Machine-learning estimates, not calculations

ML-estimated r2SCAN+rVV10 predicts that cubic dirhodium phosphide (110) deposited on cubic nickel disilicide (110) has a work of separation of 3.27 J/m².